| Formula | Symmetry | Case | Method | Remark | Result |
|---|---|---|---|---|---|
| Pt10FeGaIn7Ba | P2/m | - | ML-DFT (r2SCAN) | - | predicted E_gap 0.0 eV |
| AgHSe | P4_2/mmc | - | ML-DFT (r2SCAN) | - | r2SCAN electronic dielectric constant 7.0 |
| P42/mnm MoO2(001) on C2221 Y3TaO7(110) | - | - | ML-r2SCAN+rVV10 | this method failed a lab check | work of separation 2.1 J/m2 |
| Al0.9375Ga0.0625As0.5625P0.4375/GeSn (Sn fraction 0.09375), pseudomorphic on Ge(110) | - | - | ML-HSE06 + spin-orbit coupling | this method failed a lab check | VBO (Al0.9375Ga0.0625As0.5625P0.4375 relative to Ge0.90625Sn0.09375) -1.6 eV |
| CaMn3P4O14 | P2_1/c | - | ML-DFT (r2SCAN) | - | r2SCAN electronic dielectric constant 2.9 |
| Zn2CaP2 | P-3m1 | (10-11)-oriented surface, from the bulk band edges | ML-DFT (r2SCAN) | - | IP 3.9 eV |
| bilayer TlS | - | - | ML-r2SCAN+rVV10 | this method failed a lab check | work of separation 0.36 J/m2 |
| Sn2ZnSb2 | P3m1 | (01-19)-oriented surface | ML-r2SCAN+rVV10 | - | specific surface energy 0.5 J/m2 |
| Hg3Ga4As2S12 | I-4 | at a temperature of 300 K | ML-r2SCAN+rVV10 | - | isotope-pure lattice thermal conductivity (LTC) 0.8 W m⁻¹ K⁻¹ |
| amorphous In66W18Zn16 oxide | - | - | ML-DFT (r2SCAN) | a learned potential made the glass | static dielectric constant ε0 17 |
| tetragonal TmOI(001) deposited on orthorhombic Te2SO7(010) | - | - | ML-r2SCAN+rVV10 with HSE06 band edges | 4f levels left out | VBO (TmOI relative to Te2SO7) 3.1 eV |
| SrSiO3 | P21/m | (001) surface | ML-DFT (r2SCAN) | - | specific surface energy 0.6 J/m2 |
| LiPt3Si | P-62m | - | ML-DFT (r2SCAN) | - | E_form -0.7 eV/atom |
| MnAg5Au6 | Immm | - | ML-DFT (r2SCAN) | - | K0 126 GPa |
| amorphous germanium-antimony-selenium-sulfur (10 at.% Ge, 29 at.% Sb, 40 at.% Se and 21 at.% S) | - | - | ML-r2SCAN+rVV10 | a learned potential made the glass | tensile modulus 18 GPa |
| AgPbBiTe3 | P3m1 | - | ML-hybrid DFT (HSE06) | - | predicted E_gap 0.8 eV |
| amorphous Ta83Ni17 oxynitride with 48% N | - | - | ML-r2SCAN with HSE06's shift | a learned potential made the glass; this method failed a lab check | predicted Tauc bandgap Eg 3.2 eV |
| W4Na2O13 | P-1 | - | ML-hybrid DFT (HSE06) | - | predicted E_gap 3.6 eV |
| SnLi2S3 | Cc | Li hopping between interstitial positions, ion charge: 1, path: the easiest | ML-r2SCAN+rVV10 on a learned potential's paths | - | migration barrier 0.4 eV |
| Ga2Zr5O13 | P21/c | - | ML-DFT (r2SCAN) | - | modulus of rigidity 78 GPa |
| zinc-blende AlSb(110) deposited on pyrochlore Gd2Ti2O7(100) | - | - | ML-r2SCAN+rVV10 with HSE06 band edges | 4f levels left out | VBO (AlSb relative to Gd2Ti2O7) 3.5 eV |
| TaMn | Cmmm | - | an ML model of the bands' velocities (r2SCAN, with PBEsol's spin-orbit correction) | - | ħω_p (r²SCAN) 4.6 eV |
| RuFeZrGe | F-43m | - | ML-DFT (r2SCAN) | without LO-TO splitting | top zone-centre optical mode 247 cm^-1 |
| Li2BaMg2Ge2 | R-3m | (01-15) surface | ML-DFT (r2SCAN) | - | specific surface energy 0.7 J/m2 |